Estimated by a model fitted to DFT

{"compound": "P63/mmc Pt2B(10-10) with an Im-3m Na(110) overlayer", "method": "ML-estimated r2SCAN+rVV10", "work of separation [J/m²]": 2}
{"compound": "Pbcn FeAl3Si2(001) with a Pm-3m PdCu3(100) overlayer", "method": "ML-estimated r2SCAN+rVV10", "work of separation [J/m²]": 3.8}
{"compound": "Pm-3m PrHg(110) with a Fd-3m Bi2Ir2O7(110) overlayer", "method": "ML-estimated r2SCAN+rVV10", "work of separation [J/m²]": 3.7}
{"compound": "Cu(001) on top of Mo5Si3(101)", "method": "ML-estimated r2SCAN+rVV10", "remark": "this method has passed no lab check, and failed one on pairs that react", "work of separation [J/m²]": 3.6}
{"compound": "Pnma PbCl2(001) on Fm-3m SnTe(111)", "method": "ML-estimated r2SCAN+rVV10", "work of separation [J/m²]": 0.4}
{"compound": "Cu(001) on MoO3(100) (molybdite structure)", "method": "ML-estimated r2SCAN+rVV10", "remark": "this method failed a lab check: a work of adhesion's change between two substrates", "work of separation [J/m²]": 1.1}
{"compound": "Pb(001) on top of YVO4(100)", "method": "ML-estimated r2SCAN+rVV10", "remark": "this method failed a lab check: a work of adhesion's change between two substrates", "work of separation [J/m²]": 0.4}
{"compound": "F-43m ErAuSn(110) with a P3221 SiO2(10-11) overlayer", "method": "ML-estimated r2SCAN+rVV10", "work of separation [J/m²]": 2.7}
{"compound": "I4/mcm Mo5Si3(110) with a Fm-3m Pd(110) overlayer", "method": "ML-estimated r2SCAN+rVV10", "work of separation [J/m²]": 4.9}
{"compound": "P63/mmc Os(10-10) with a P6/mmm FeSn(0001) overlayer", "method": "ML-estimated r2SCAN+rVV10", "work of separation [J/m²]": 5}
{"compound": "P63mc ZnO(0001)B with a Fm-3m K2PdCl6(111) overlayer", "method": "ML-estimated r2SCAN+rVV10", "work of separation [J/m²]": 1.2}
{"compound": "I41/amd MoB(001) on Pm-3m SrHg(100)", "method": "ML-estimated r2SCAN+rVV10", "work of separation [J/m²]": 2.2}